A fitted model's guesses for real and hypothetical materials (not calculations).

We ran ML-r2SCAN+rVV10 on triclinic C14H10As4O6Mg (P-1) and found that its elastic stiffness C33 is 30 GPa.

We ran ML-r²SCAN on hexagonal Sc3Ir3Ge2As (P-62m) and found that its elastic stiffness C33 is 272 GPa.

We ran ML-r2SCAN+rVV10 on CrV2Te2Se4 (Pc) and found that its elastic stiffness C33 is 98 GPa.

When tetragonal ThGeSe (I4/mmm) is calculated with ML-r²SCAN, the elastic stiffness C33 is 165 GPa.

We ran ML-r²SCAN on tetragonal ordered Ti0.8Hf0.2Ru (P4/mmm) and found that its elastic stiffness C33 is 414 GPa.

We ran ML-r²SCAN on rhombohedral Ni4Sb3Te5 (R3) and found that its elastic stiffness C33 is 142 GPa.

When rhombohedral FrTl(SO4)2 (R-3) is calculated with ML-r²SCAN, the elastic stiffness C33 is 34 GPa.

When Rb2Ba2SbP (Cmm2) is calculated with ML-r2SCAN+rVV10 and r2SCAN, the elastic stiffness C33 is 29 GPa.

We ran ML-r²SCAN on orthorhombic Na2PdS2 (Immm) and found that its elastic stiffness C33 is 62 GPa.

We ran ML-r²SCAN on orthorhombic Mg8Cu2Zn (Immm) and found that its elastic stiffness C33 is 84 GPa.

When BaCaO2 (P4/mmm) is calculated with ML-r2SCAN+rVV10, the elastic stiffness C33 is 175 GPa.

When orthorhombic Sc3Ag4Al4 (Immm) is calculated with ML-r²SCAN, the elastic stiffness C33 is 162 GPa.